Approximate values: calculated results with some random noise added.

What does approximate HSE06 give for the energy with respect to the main interfacial site when replacing gallium in the first atomic layer of GaN of Fe incorporated on Al or Ga sites at the AlN/GaN(0001) heterojunction interface (2.85·10¹⁴ at./cm²)? 0.10 eV.
Note on InP0.5625Sb0.4375/InAs, (001) orientation, at the in-plane lattice constant of GaSb: conduction band step from InP0.5625Sb0.4375 to InAs with approximate HSE06+SOC is about -0.22 eV.
With exchange and correlation described by approximate r²SCAN+rVV10 with HSE06 band edges, the conduction band step from BiTeBr to CF for a bilayer with CF on top of BiTeBr is about 0.97 eV.
Approximate r²SCAN with HSE06 band edges | the Cr3Si/Si(100) interface, with segregated Sb (remark: this method failed its lab check) | electron barrier height | about 0.89 eV
For Br diffusing interstitially in θ-Al2O3 (charge state -1) (remark: In r2SCAN a form with the displaced host atom further from the guest, or the host further rearranged, lies up to 0.5 eV below the lowest compact form), approximate r2SCAN gives the upper-bound migration barrier for 2D percolation within the (2 0 -1) plane as 3.75 eV.
Checked the approximate r²SCAN+rVV10 with HSE06 band edges valence band step from AlGaAs2 to Ba3P4 for the orthorhombic Ba3P4(010)/tetragonal AlGaAs2(100) [zincblende (110)] heterojunction and got 0.7 eV.
Result for a pair made of Sc at the Hf position and In at the Hf position in monoclinic HfO2 (P21/c) (remark: the host may rearrange around In_Hf–Sc_Hf(+1); the host may rearrange around In_Hf(+1)), approximate HSE06 level, association energy ((In_Hf–Sc_Hf)• from In_Hf• + Sc_Hf×, energy cost of separating the pair): 0.21 eV.
Estimated metastable (+1/0) thermodynamic transition level below the conduction band edge for N on O's site next to Nb on Hf's site in monoclinic HfO2 (P21/c) (approximate HSE06): 4.40 eV.
In the case of a pair made of Y at the Al position and Ge at the Al position in AlN (remark: the host may rearrange around Ge_Al–Y_Al(-1)), the association energy ((Ge_Al–Y_Al)′ from Ge_Al′ + Y_Al×, energy cost of separating the pair) from approximate HSE06 is 1.0 eV.
The approximate r²SCAN+rVV10 with HSE06 band edges functional places the valence band step from PtSSe to In2Se3-oct for PtSSe on In2Se3-oct (remark: this method failed a lab check: barrier for holes) at -0.62 eV.
The approximate r²SCAN+rVV10 data give the ideal work of separation for CoAl(110) in contact with NaF(110) (remark: this method failed a lab check: a work of adhesion's change between two substrates) as 0.4 J m-2.
For calcium in molybdenum at 550 K, the free energy change per solute atom on segregation from the bulk to grain boundaries at the approximate r2SCAN level of theory is about -1.58 eV.
Within the approximate r²SCAN (Ansatz, unrelaxed) approximation, the ΔΦ_Bn for B for Si in plane 1 (site 4, with 3 Ti and 3 Si as neighbours) at a contact of amorphous Ti0.50Si0.50 on Si, sample 13 takes the value 0.08 eV.
